Note: every value here is a machine-learned estimate of the named method's result; none was calculated or measured. Some random noise has been added.

The entry for a nearest-neighbor Ag_Si–Mn_i pair in zinc-blende Si0.5Ge0.5 (an ordered alloy) records the estimated hybrid DFT (HSE06) complex binding energy (positive if bound) for neutral pair from neutral constituents as 1.7 eV.
Method: estimated hybrid DFT (HSE06); property: interstitial trapping energy; structure: the defect in diamond-cubic Ge (Fd-3m) made by adding the vanadium interstitial to a vacancy decorated with three N on adjacent substitutional sites (remark: all defects neutral); value: 3.6 eV.
The total binding energy that estimated hybrid DFT (HSE06) assigns to a vacancy with two Sb and two Sn on neighbouring lattice sites in diamond-cubic Ge (Fd-3m) (remark: all defects neutral) is about 4.0 eV.
For a system consisting of a pair made of Hf on a lattice site and Ti on a lattice site in diamond cubic silicon (Fd-3m), the estimated hybrid DFT (HSE06) binding energy (positive if they attract) (between neutral defects) is 1.83 eV.
For a S–Na defect pair (S_Ge–Na_Si) in zinc blende SiGe (#216, an ordered alloy), we find the estimated hybrid DFT (HSE06) pair binding energy for neutral pair from neutral constituents (positive if bound) to be about 3.36 eV.
Property: E$_{bind}$ for neutral defects (positive means attraction); system: B on Si's site next to Zn on Si's site in diamond cubic Si (Fd-3m); estimated hybrid DFT (HSE06) value: 0.6 eV.
In the estimated hybrid DFT (HSE06) description of Ru on Ge's site next to interstitial Au in zinc-blende SiGe (F-43m, an ordered alloy), the association energy (neutral defects, energy released on pairing) is 1.5 eV.
As for a Mg substitutional complexed with a Ca substitutional in Si, the binding energy (positive if they attract) (between neutral defects) with estimated hybrid DFT (HSE06) comes out at about 1.90 eV.
What does estimated hybrid DFT (HSE06) give for the binding energy (positive if they attract) (between neutral defects) of the (Au_Si–Re_Si) defect complex in zincblende SiGe (chemically ordered alloy)? 1.0 eV.
Applied to diamond cubic Si (Fd-3m) containing aluminum at an interstitial site attached to a complex of one vacancy and three Bi on adjoining lattice sites, estimated hybrid DFT (HSE06) gives the neutral-interstitial binding energy as about 2.5 eV.
The estimated hybrid DFT (HSE06) functional places the binding energy (positive if they attract) (between neutral defects) for Cr on Ge's site next to P on Si's site in zinc-blende SiGe (F-43m, an ordered alloy) at 2.1 eV.
The estimated hybrid DFT (HSE06) binding energy Eb (energy cost of separating the pair) for neutral defects for the Ca–Ru complex (Ca_Ge–Ru_Ge) in germanium is 1.2 eV.
With the estimated hybrid DFT (HSE06) functional, the interstitial binding energy (relative to the existing neutral cluster and a distant neutral interstitial, positive if bound) for the Hf_i defect attached to the C3V cluster in diamond cubic Si (Fd-3m) works out to 6.0 eV.
Property: incremental binding energy (separate cluster and interstitial minus the combined complex, all neutral); system: a single palladium interstitial attached to a single Ge4V defect in diamond cubic Si (No. 227); estimated hybrid DFT (HSE06) value: 3.2 eV.
Method: estimated hybrid DFT (HSE06); property: pairing energy (> 0 is attractive) for neutral pair from neutral constituents; structure: Bi on Si's site next to Fe on Si's site in zinc-blende SiGe (F-43m, an ordered alloy); value: 1.59 eV.
For beryllium replacing germanium neighboring barium replacing silicon in zinc-blende SiGe (F$\bar{4}$3m, long-range-ordered alloy), we find the estimated hybrid DFT (HSE06) binding energy E$_b$ for neutral defects (positive if bound) to be about 1.9 eV.
When Re on Ge's site next to interstitial Zn in diamond-cubic Ge (Fd-3m) is treated with estimated hybrid DFT (HSE06), the binding energy (positive if they attract) (between neutral defects) is 2.34 eV.
The predicted interstitial detachment energy (cost of moving the added interstitial far from the cluster, all species neutral) for an interstitial chromium atom trapped by a monovacancy with three N substituted in its first shell in diamond cubic elemental silicon, using estimated hybrid DFT (HSE06), is 0.9 eV.
